Formula, Symmetry, Functional, Result
CaMg4Te5, I-4, ML-r²SCAN, electronic permittivity by r2SCAN 4.68
Ba2(O2)2·H2O, Fmm2, ML-HSE, electronic permittivity 2.73
TlAlF6, P21, ML-HSE, electronic permittivity 2.40
K2SiTe3O12, R-3m, ML-r²SCAN, electronic permittivity by r2SCAN 3.44
HoZr3F15, P63mc, ML-r²SCAN, electronic permittivity 2.45
Fr2HgCl2F2, I4/mmm, ML-r2SCANh, electronic permittivity 2.80
Tm2TeO6, P321, "ML-HSE06, on the structure from r2SCAN", electronic permittivity in HSE06 3.53
ZnMnHf2O6, C2, ML-r2SCAN+U and HSE06, electronic permittivity 4.01
In2CuGe4P8Au, Pmn21, ML-HSE, electronic permittivity 12.7
Cd2SAsP, Pmmn, ML-r²SCAN, electronic permittivity by r2SCAN 9.3
Fe8Ti3O18, C2/m, ML-HSE, electronic permittivity 5.25
InGa2AlSb4, P-42m, ML-r²SCAN, electronic permittivity by r2SCAN 14.0